Surrogate-model predictions for possibly hypothetical materials (not calculations)

We ran ML-r2SCAN+rVV10 with HSE06 band edges on P-3m1 CaZn2P2(10-11) on Ibam Ba2ZnSb2(010) and found that its valence band discontinuity ΔEv (positive if higher in CaZn2P2) is -0.30 eV.
When Y5Ga2Sb2 (yttrium gallium antimonide) (#64) is calculated with ML-DFT-r2SCAN, the estimated E_gap is 0.00 eV.
We ran ML-r2SCAN+rVV10 with HSE06 band edges on the CuZn (110)/rock salt-type MgO (110) interface and found that its electron injection barrier is 3.05 eV.
When the ErZn12/ZnO (0001) interface is calculated with ML-r2SCAN with HSE06 band edges (remark: this method failed a lab check; 4f levels left out), the electron injection barrier is -0.63 eV.
We ran ML-DFT-r2SCAN on Pt3In on CdTe(001) and found that its interface energy E_int is 0.65 J/m^2.
When amorphous Ge23S43Se34 is calculated with ML-DFT-r2SCAN (remark: a learned potential made the glass), the static dielectric constant ε0 is 6.20.
When CaCoNb2N4 (calcium cobalt niobium nitride) (#63) is calculated with ML-DFT-r2SCAN, the free-carrier plasma frequency is 1.34 eV.
We ran ML-r2SCAN+U on Mn3Ge2Te5O15 (#95) (temperature: 300 K) and found that its isotopically pure lattice thermal conductivity is 1.78 W/(m K).